Zr4Y3 (No. 166) was studied in ML-r2SCAN, where its electrical resistivity at 300 K equals 84 μΩ·cm.